Estimated by a model fitted to DFT

wurtzite ZnO, first-neighbour pair formed by Sc at a site normally held by Zn and a single Ag atom replacing Zn; ML-estimated HSE06; neutral binding energy: 1.97 eV
3C-SiC, interstitial Mo in the +2 charge state; ML-predicted r2SCAN; activation energy for migration: 2.43 eV
Si in Fd-3m, 0 state of Fe substituting Si and migrating via a Si vacancy, diamond-cubic; surrogate HSE06; migration energy: 1.42 eV
HfZrO4 in Pc, Te in interstitial configuration, q = +2, ordered ferroelectric; ML-estimated r2SCAN; hopping barrier for long-range diffusion: 1.52 eV
zinc-blende GeSi, vanadium in an interstitial position next to substitutional arsenic on the silicon site, ordered alloy; ML-HSE06; E_b (As_Si (q = +1) + vanadiumᵢ (q = 0) → (As_Si-vanadiumᵢ) (q = +1), energy released on pairing): 0.19 eV
alpha-Al2O3 in R-3c, Re on the Al sublattice paired with Hf on the Al sublattice at nearest-neighbour distance; ML-predicted HSE06 (remark: shallow levels aren't counted); +3/+2 level relative to the VBM: 2.42 eV
CaF2, Be interstitial in the +2 charge state, fluorite-type; ML-predicted HSE06; migration barrier: 0.96 eV
anatase TiO2, Li on Ti's site next to Sb on Ti's site; ML-predicted HSE06; energy released by the reaction Li_Ti(0) + Sb_Ti(+1) → Li_Ti–Sb_Ti(+1): 0.22 eV
rock-salt MgO, nearest-neighbor pair of strontium replacing a magnesium atom and substitutional carbon on the magnesium sublattice; ML-estimated HSE06; fixed-charge binding energy (q = 0): 0.66 eV
ferroelectric orthorhombic HfO2, Se on O's site next to a vacancy of O; ML-predicted HSE06 (remark: shallow levels aren't counted); ε(0/-2) referenced to the valence band edge: 5.3 eV
zinc-blende GaAs, S_As-Ti_Ga complex; ML-predicted HSE06; energy gain upon S_As(+1) + Ti_Ga(0) → S_As–Ti_Ga(+1): 0.19 eV
bixbyite In2O3 in Ia-3, N_O-Li_i pair; ML-HSE06 (remark: shallow levels aren't counted); thermodynamic +5/+4 level above the valence band: 0.68 eV
monoclinic ZrO2, nearest-neighbor pair of a C interstitial and Ta at a Zr site; ML-predicted HSE06; complex binding energy for total charge -3: 0.59 eV
rutile SnO2 in P42/mnm, Zn on Sn's site next to Zr on Sn's site; surrogate HSE06; neutral binding energy: 0.56 eV
α-quartz SiO2 in P3221, interstitial Cu next to interstitial Li; ML-predicted HSE06; Fermi-level-dependent binding energy at the conduction band's bottom: -0.05 eV
CuAu-I ordered InGaAs2 in P-4m2, Ca on In's site next to interstitial vanadium (V, which isn't a vacancy), an ordered alloy; estimated DFT-HSE06 (remark: shallow levels aren't counted); transition level above valence band (+1/0): 0.59 eV